Estimates for ideal, clean interfaces

hexagonal NiSb(10-11)/cubic VRh3(100) was studied in ML-predicted r²SCAN+rVV10, where its work of separation per unit area equals 3.7 J m⁻².

Within ML-predicted r²SCAN+rVV10, I4/mmm HfH2(101) on P42/mnm ZnF2(101) (remark: this method failed a lab check: work of separation) is found to have a work of separation per unit area of 1.65 J m⁻².